Machine-learning estimates, not calculations

At the ML-predicted r²SCAN+rVV10 level, Gd2BiO2(001) on a Cu2ZnSnS4(100) substrate (remark: this method failed a lab check: work of separation) shows a work of separation of 2.94 J/m². At the ML-predicted r²SCAN+rVV10 level, β-Co(111) on an Ir(110) substrate shows a work of separation of 4.65 J/m². According to ML-predicted r²SCAN+rVV10, hexagonal YSi2(10-10) on a NbP(103) substrate has a work of separation of 1.84 J/m². At the ML-predicted r²SCAN+rVV10 level, C2/m Ti8Se3(001) on Pm-3m KMgF3(110) (remark: this method failed a lab check: work of separation) shows a work of separation of 0.86 J/m². At the ML-predicted r²SCAN+rVV10 level, PdAs2(110) on a TiTc(100) substrate shows a work of separation of 3.6 J/m². According to ML-predicted r²SCAN+rVV10, the bismite-type Bi2O3(010)–Cu(111) interface (remark: this method failed a lab check: a work of adhesion's change between two substrates) has a work of separation of 0.74 J/m². According to ML-predicted r²SCAN+rVV10, TiRu(111) on an Os(0001) substrate has a work of separation of 4.98 J/m². According to ML-predicted r²SCAN+rVV10, CuTe(001) on a RuGa2(001) substrate (remark: this method failed a lab check: work of separation) has a work of separation of 1.05 J/m². According to ML-predicted r²SCAN+rVV10, Nb3Au(100) on a LaRu2(110) substrate has a work of separation of 4.32 J/m². According to ML-predicted r²SCAN+rVV10, BaAg2(011) on an AuI(001) substrate (remark: this method failed a lab check: work of separation) has a work of separation of 0.73 J/m². According to ML-predicted r²SCAN+rVV10, LiZn(111) on a ScAl3(111) substrate has a work of separation of 1.51 J/m². At the ML-predicted r²SCAN+rVV10 level, NbAs(001) on a ZnSnF6(11-20) substrate (remark: this method failed a lab check: work of separation) shows a work of separation of 1.94 J/m². According to ML-predicted r²SCAN+rVV10, TiAl3(001) on a K2Pt(111) substrate (remark: this method failed a lab check: work of separation) has a work of separation of 0.59 J/m². According to ML-predicted r²SCAN+rVV10, Ta2Si(112) on a ZrB12(111) substrate has a work of separation of 5.22 J/m². According to ML-predicted r²SCAN+rVV10, Fm-3m Cu(111) on F-43m SiC(110) (remark: this method failed a lab check: work of separation) has a work of separation of 2.87 J/m². At the ML-predicted r²SCAN+rVV10 level, InN(11-20) on a ZnFe2O4(100) substrate shows a work of separation of 2.35 J/m². At the ML-predicted r²SCAN+rVV10 level, Cmcm ScGe2(010) on P63/mmc Co(0001) shows a work of separation of 3.6 J/m². According to ML-predicted r²SCAN+rVV10, Cu(111) on a Pa(110) substrate has a work of separation of 3.56 J/m². According to ML-predicted r²SCAN+rVV10, Nb3Pt(111) on a hexagonal La(0001) substrate has a work of separation of 3.23 J/m². According to ML-predicted r²SCAN+rVV10, Na2S(110) on a ScNiBi(100) substrate has a work of separation of 1.04 J/m². According to ML-predicted r²SCAN+rVV10, Fm-3m Pd(111) on Pm-3m TmIn3(110) has a work of separation of 3.46 J/m². According to ML-predicted r²SCAN+rVV10, Nb4N5(001) on a Mo(100) substrate has a work of separation of 4.04 J/m². At the ML-predicted r²SCAN+rVV10 level, Ag2ZnSnS4(001) on a Cs2HgO2(001) substrate shows a work of separation of 0.48 J/m². At the ML-predicted r²SCAN+rVV10 level, Cu3TaS4(110) on a Bi2SiO5(100) substrate shows a work of separation of 0.78 J/m². According to ML-predicted r²SCAN+rVV10, TiB2(0001) on a Hf2Si(101) substrate has a work of separation of 4.72 J/m². At the ML-predicted r²SCAN+rVV10 level, TbMg(100) on a Nb(100) substrate shows a work of separation of 2.92 J/m². According to ML-predicted r²SCAN+rVV10, BeTe(110) on a SiSe2(010) substrate has a work of separation of 0.15 J/m². At the ML-predicted r²SCAN+rVV10 level, Pm-3m RuAl(111) on P-31m Ta2N(10-10) shows a work of separation of 5.27 J/m². According to ML-predicted r²SCAN+rVV10, HfN(100) on an Y3TaO7(010) substrate (remark: this method failed a lab check: work of separation) has a work of separation of 1.32 J/m². At the ML-predicted r²SCAN+rVV10 level, Pnma NiGe(011) on Pmn21 Cu2MgSiSe4(010) (remark: this method failed a lab check: work of separation) shows a work of separation of 0.72 J/m². At the ML-predicted r²SCAN+rVV10 level, Os(10-10) on a LuPO4(100) substrate (remark: this method failed a lab check: work of separation) shows a work of separation of 0.87 J/m². At the ML-predicted r²SCAN+rVV10 level, Cmcm YSi(001) on Pm-3m Ca3SnO(110) (remark: this method failed a lab check: work of separation) shows a work of separation of 0.99 J/m².